Surrogate-model predictions

Task: estimate the ML-predicted r²SCAN+rVV10 result for a film of orthorhombic ScGe2 (021) on delafossite PtCoO2 (0001).
Answer: ideal work of separation 5 J m-2

Task: estimate the ML-predicted r²SCAN+rVV10 result for a film of cubic ScB12 (110) on tetragonal Zr3GeO8 (001) (remark: this method failed a lab check: work of separation).
Answer: ideal work of separation 2.6 J m-2

Q: What does ML-predicted r²SCAN+rVV10 give for P63/mmc LiO(11-20) on Pnma YAlO3(100)?
A: The ideal work of separation is 1.9 J m-2.

Q: What does ML-predicted r²SCAN+rVV10 give for a film of rock-salt NaI (110) on monoclinic Sr2B2O5 (001)?
A: The ideal work of separation is 0.5 J m-2.